{"formula": "amorphous Te₀.₇₇Al₀.₁Lu₀.₀₈Zr₀.₀₅O₁.₉₁", "xc": "ML-r2SCAN with HSE06's shift", "remark": "a learned potential made the glass; this method failed a lab check", "predicted Tauc gap [eV]": 3.69}
{"formula": "amorphous Cr59Bi41 oxide", "xc": "ML-r2SCAN with HSE06's shift", "remark": "a learned potential made the glass; this method failed a lab check", "predicted Tauc gap [eV]": 3.55}
{"formula": "amorphous Bi66P34 oxide", "xc": "ML-r2SCAN with HSE06's shift", "remark": "a learned potential made the glass; this method failed a lab check", "predicted Tauc gap [eV]": 3.92}
{"formula": "amorphous Ni57Mo24Al19 oxide", "xc": "ML-r2SCAN with HSE06's shift", "remark": "a learned potential made the glass; this method failed a lab check", "predicted Tauc gap [eV]": 3.82}